# Learned estimates of DFT results for real and hypothetical materials (not first-principles results)

Task: estimate the ML-r²SCAN result for the (02-21) surface of Er2InAl3 (space group R-3m).
Answer: vacuum work function 3.72 eV

Task: estimate the ML-r²SCAN result for HfN2Y (010) (space group Cm).
Answer: vacuum work function 1.88 eV

Task: estimate the ML-GGA-PBEsol result for N2Se2Zr3 (01-18) (space group R-3m).
Answer: vacuum work function 3.87 eV

Q: What does ML-r²SCAN give for IrNi8 (100) (space group I4/mmm)?
A: The vacuum work function is 4.59 eV.